Estimates, from a fitted model

# ML-estimated band gap [electron-volts]; ML-estimated bulk modulus [gigapascals]; ML-estimated total thermal conductivity [W m⁻¹ K⁻¹]; ML-estimated static dielectric constant
V$_{2}$Co$_{2.74}$Cu$_{0.26}$O$_{8}$ | 2.03 120 2.99 10
NaIS$_{2}$O$_{8}$ | 3.23 24 1.50 7.9
Pb0.99Pt0.01S | 0.38 54 2.20 210
FeNCl$_{4}$ | 2.63 12 1.79 5.2
KHoTeSe$_{4}$ (space group P2$_{1}$) | 1.46 26 0.78 15
La4Ni(SbS5)2 (space group Pbcm) | 1.29 59 0.90 24
PrZn$_{2}$AsO$_{6}$ | 3.91 110 2.51 13
NaSmO$_{2}$ | 5.39 90 4.15 15
CuCrGe$_{0.97}$Sn$_{0.03}$S$_{4}$ | 1.15 73 1.20 15
In1.94Ga4Fe0.06O9 | 3.77 190 9.0 11
dysprosium(III) selenide | 1.82 71 1.48 18
In$_{0.1}$Al$_{1.9}$O$_{3}$ | 7.36 220 9.2 10
CuSb$_{0.29}$Bi$_{0.71}$S$_{2}$ | 1.04 51 0.57 29
AgBiBr1.1Cs2I4.9 | 1.99 19 0.285 13
Cs$_{2}$Sn$_{0.9}$S$_{0.1}$Cl$_{6}$ | 3.82 10 0.67 6.0
Ca0.95Y0.05TiO3 | 3.35 170 3.59 260
K$_{1.92}$Cs$_{0.08}$ZnTe$_{2}$ | 2.98 19 0.91 8
Ga$_{1.3}$Fe$_{0.7}$O$_{3}$ | 2.55 200 7.4 15
GdCd2InTe5 | 1.23 32 0.69 16
Na$_{2}$Hg(SnS$_{3}$)$_{2}$ | 2.57 23 0.94 11
La$_{4}$Ge$_{3}$Se$_{6}$O$_{6}$ | 2.46 63 1.53 15
Ba$_{2}$ZnSi$_{2}$Te$_{0.15}$S$_{6.85}$ | 3.71 42 1.00 9
RbZnAgTe$_{2}$ (space group P$\bar{3}$m1) | 1.94 25 0.54 11
NiC$_{1.8}$Ti$_{0.2}$N$_{2}$ | 2.03 39 4.92 7.1